Source of all values: a machine-learned model estimating the named method's output, not calculations or measurements. Some random noise has been added.

In the case of the nearest-neighbour configuration of an extra Zr atom on the monolayer and P on the Se sublattice in single-layer WSe2, the defect binding energy (pair and separate parts all uncharged, positive means bound) from surrogate hybrid DFT (HSE06) is 1.4 eV.
The short answer is that the surrogate hybrid DFT (HSE06) association energy (isolated defects minus complex) for neutral defects for the Vac_N–Naᵢ pair in sinoite (Si₂N₂O) is about 4.2 eV.
Q: What is the surrogate hybrid DFT (HSE06) binding energy (positive if they attract) (between neutral defects) for Ta on Zn's site next to interstitial Zn in zinc-blende ZnSe (F-43m)? A: 0.9 eV.
With exchange and correlation described by surrogate DFT (r2SCAN), the dopant segregation energy (best interface site relative to the semiconductor interior, negative if the interface is preferred) for substitutional Al at the junction of TaS2 and Si (100) (remark: an idealized interface) is about -1.6 eV.
Density functional theory with surrogate DFT (r2SCAN) puts the segregation energy (final minus initial energy as the dopant leaves the semiconductor interior for the best interface site) for In on the Si sublattice at an interface site in the TiPt3/Si (110) stack (remark: an idealized interface) at about -1.5 eV.
For the pair binding energy (positive = bound) for neutral defects for the Pt-Ru pair (Pt$_{\mathrm{i}}$–Ru$_{\mathrm{i}}$) in cubic zinc telluride, the surrogate hybrid DFT (HSE06) value is 0.92 eV.
The surrogate DFT (r2SCAN) data give the bulk-to-interface transfer energy (dopant energy at the best interface site minus that in the semiconductor) for substitutional Zn on the Ge site at the interface between AuCu and Ge (100) (remark: an idealized interface) as about -0.8 eV.
Surrogate hybrid DFT (HSE06) predicts the binding energy (neutral pair from neutral constituents, positive = bound) for a substitutional gold impurity neighboring a substitutional chlorine impurity in Si to be about 2.43 eV.
Entry for a vacancy with three Ge and one In on neighbouring lattice sites in diamond cubic silicon (#227): surrogate hybrid DFT (HSE06) total complex binding energy (summed formation energies of the neutral constituents minus that of the neutral cluster) = about 3.2 eV.
We report the surrogate r²SCAN+rVV10 work of adhesion (energy per area to part the interface into relaxed surfaces, leaving the impurity where the energy is lower) for NbN (001) (rock salt type) coated with Au (111), with 12.2 P atoms per square nanometre at the boundary (remark: this method has passed no lab check, and failed one on pairs that react) as 1.3 J/m2.
For the RhGe/Si (100) heterointerface hosting a substitutional Sb atom (remark: an idealized interface), the dopant segregation energy (best interface site relative to the semiconductor interior, negative if the interface is preferred) at the surrogate DFT (r2SCAN) level of theory is -0.8 eV.
We report the surrogate hybrid DFT (HSE06) E_b (positive = bound) for neutral defects for a defect pair of substitutional Sb and B in an interstitial position in C (Fd-3m) as 2.0 eV.
For reference, the surrogate hybrid DFT (HSE06) interstitial trapping energy for one Cl atom in an interstitial position held at a cluster of two S substituted next to a vacancy in diamond cubic Si (Fd-3m) (remark: all defects neutral) is about 4.02 eV.
The interfacial work of separation for Cu (111) deposited over an amount of H equivalent to 0.29 ML on LaScO3 (100) (orthorhombic perovskite type) (remark: this method failed a lab check: a work of adhesion's change between two substrates), according to surrogate r²SCAN+rVV10, is 1.1 J/m2.
We consider a single vanadium adatom and a single Si atom replacing Se side by side in single-layer WSe2, for which the surrogate hybrid DFT (HSE06) pair dissociation energy (energy needed to split the neutral pair into isolated neutral defects) is about 1.8 eV.
Method: surrogate DFT (r2SCAN); property: segregation energy (energy change on moving the dopant from inside the semiconductor to its most stable interface site); structure: an extra B atom between lattice sites where Au (fcc) meets Si (111) (remark: an idealized interface); value: -2.3 eV.
